Surrogate-model predictions

ML-estimated DFT-HSE06 gives the W_Hf-Be_Hf complex in o-HfO2 (space group Pca21) an E_bind for Be_Hf′′ + W_Hf′′′′′′ → (Be_Hf–W_Hf)′′′′′′′′ (> 0 is attractive) of -1.1 eV.

estimated DFT-HSE06 predicts that the Bi_C-B_C complex in 4H-SiC (remark: shallow levels aren't counted) has an ε(0/2-) − E_v of 2.98 eV.

ML-estimated DFT-HSE06 gives the Na_i-H_i complex in theta-Al2O3 (space group C2/m) an E_bind for Fermi level at the conduction band minimum (> 0 is attractive) of 0.54 eV.